Properties predicted by machine learning for real and hypothetical materials:

Calculations on amorphous Se53Al35Ti12 oxynitride with 20% N with an ML model of a learned potential yield a ρ of 3.65 g/cm³.